Approximate values from a learned model for materials that may not exist (not first-principles results).

When monoclinic F5Fe2 [No. 9] is calculated with ML-HSE06 hybrid DFT, the estimated band gap Eg is 1.78 eV.